Surrogate-model predictions

compound & theory & remark & result \\
\hline
Ba(110) on NbSi2(0001) (C40 structure) & surrogate r2SCAN+rVV10 & this method has passed no lab check, and failed one on pairs that react & separation work 1.91 J/m² \\
SrNbO$_3$(010)/Ir(100) interface & surrogate r2SCAN+rVV10 & - & ideal work of separation (W$_{sep}$) 3.27 J/m² \\
CuAl$_2$(110)/Be(0001) interface & surrogate r2SCAN+rVV10 & - & ideal work of separation (W$_{sep}$) 2.19 J/m² \\
Fe$_3$Al(110)/RuP$_2$(101) interface & surrogate r2SCAN+rVV10 & this method failed a lab check: work of separation & ideal work of separation (W$_{sep}$) 3.47 J/m² \\
Fe(111)/SrGd$_2$O$_4$(100) interface & surrogate r2SCAN+rVV10 & this method failed a lab check: work of separation & ideal work of separation (W$_{sep}$) 1.04 J/m² \\
NbGa$_3$(112)/InPO$_4$(011) interface & surrogate r2SCAN+rVV10 & this method failed a lab check: work of separation & ideal work of separation (W$_{sep}$) 1.42 J/m² \\
F-43m BP(100) on Fm-3m Li3Sb(100) & surrogate r2SCAN+rVV10 & - & ideal work of separation (W$_{sep}$) 1.71 J/m² \\
I4/mmm Pa(110) on R-3m KLaO2(0001) & surrogate r2SCAN+rVV10 & this method failed a lab check: work of separation & ideal work of separation (W$_{sep}$) 1.45 J/m² \\